ML-r2SCAN+rVV10 predicts that trigonal SiO$_2$(10$\bar{1}$0)/tetragonal Cu$_2$CdSnS$_4$(001) has an interface dipole of 2.02 eV.

ML-r2SCAN+rVV10 gives I41md NbP(001) on P42/mcm AgTaF6(001) an interface dipole of 0.41 eV.

ML-r2SCAN+rVV10 predicts that chalcopyrite CuAlTe$_2$(110)/rhombohedral AlF$_3$(01$\bar{1}$2) has an interface dipole of -1.13 eV.

ML-r2SCAN+rVV10 gives hexagonal Co(0001)/TiO$_2$(110) (P4$_2$/mnm) an interface dipole of -0.15 eV.

ML-r2SCAN+rVV10 gives Fm-3m NaBr(100) on Pna21 ZnGeN2(010) an interface dipole of -1.27 eV.

ML-r2SCAN+rVV10 predicts that InSe(0001) (P$\bar{6}$m2)/trigonal ZrSe$_2$(0001) has an interface dipole of -0.11 eV.

ML-r2SCAN+rVV10 gives C2/c Ba2ZnO3(001) on Pnma LaGaO3(001), fit 2 an interface dipole of -1.59 eV.

ML-r2SCAN+rVV10 predicts that rocksaline MgMoN$_2$(10$\bar{1}$2)/tetragonal AlInAs$_2$(100) [zincblende (110)] has an interface dipole of -0.01 eV.

ML-r2SCAN+rVV10 gives cubic TaN(100)/tetragonal SnO$_2$(100) an interface dipole of -2.90 eV.

ML-r2SCAN+rVV10 predicts that rhombohedral Ba$_2$PCl(10$\bar{1}$4)/orthorhombic Bi$_2$SiO$_5$(110) has an interface dipole of 0.11 eV.

ML-r2SCAN+rVV10 gives P4/nmm CuMnAs(001) on C2/m BiS2(10-1) an interface dipole of -0.29 eV.

ML-r2SCAN+rVV10 gives chalcopyrite AgInTe$_2$(110)/rhombohedral LaAlO$_3$(11$\bar{2}$0) an interface dipole of 0.46 eV.